Machine-learning estimates, not calculations

monoclinic HfO2, F replacing an O atom next to Li at a Hf site | ML-predicted HSE06 (remark: shallow levels aren't counted) | energy of the +1/0 transition above the valence band top 0.82 eV
corundum (Al2O3), 1NN complex of the S_O substitutional defect with the W_Al substitutional defect | surrogate HSE06 (remark: shallow levels aren't counted) | position of the -2/-3 level above the VBM 7.86 eV
InGaZnO4 in P2/m, Zr on In's site next to interstitial F, an ordered alloy | surrogate HSE06 (remark: shallow levels aren't counted) | energy of the +2/+1 transition above the valence band top 0.14 eV
diamond, In_C-Mg_C complex | estimated HSE06 (remark: shallow levels aren't counted) | transition level above valence band (0/-1) 2.18 eV